Output of a DFT surrogate for materials that may not exist (not first-principles results).

[ML-r2SCAN+rVV10 shifted to the HSE06 gap] Na3Ga2P3 in P21/m, no. 11: onset of direct absorption at 10 per μm = 2.81 eV
[ML-r2SCAN shifted to the HSE06 gap] Na2GeO3 (sodium germanate) in P63/mmc, no. 194: onset of direct absorption at 10 per μm = 5.78 eV
[ML-r2SCAN shifted to the HSE06 gap] CaY2PdO6 in P21/c, no. 14: onset of direct absorption at 10 per μm = 3.98 eV
[ML-r2SCAN shifted to the HSE06 gap] Sr2CuF7 in C2/c, no. 15: onset of direct absorption at 10 per μm = 3.58 eV
[ML-r2SCAN+U shifted to the HSE06 gap] Mg3V4Zn6P2O24 in Cmmm, no. 65: onset of direct absorption at 10 per μm = 4.97 eV
[ML-r2SCAN shifted to the HSE06 gap] ScIrF7 in P21/c, no. 14: onset of direct absorption at 10 per μm = 2.71 eV
[ML-r2SCAN shifted to the HSE06 gap] ScMoN3 in R3c: onset of direct absorption at 10 per μm = 2.57 eV
[ML-r2SCAN+rVV10 shifted to the HSE06 gap] C12H16S2 in Pc: onset of direct absorption at 10 per μm = 5.04 eV
[ML-r2SCAN+rVV10 shifted to the HSE06 gap] Sr2TeS in R-3m, no. 166: onset of direct absorption at 10 per μm = 3.51 eV
[ML-r2SCAN+U shifted to the HSE06 gap] Co2In3Fe(PO4)6 in P1, no. 1: onset of direct absorption at 10 per μm = 3.03 eV
[ML-r2SCAN+rVV10 shifted to the HSE06 gap] FrRb3Na2Li6La4Cl24 in P-1, no. 2: onset of direct absorption at 10 per μm = 6.61 eV
[ML-r2SCAN+rVV10 shifted to the HSE06 gap] Ca2TiS4 in Pbam, no. 55: onset of direct absorption at 10 per μm = 2.24 eV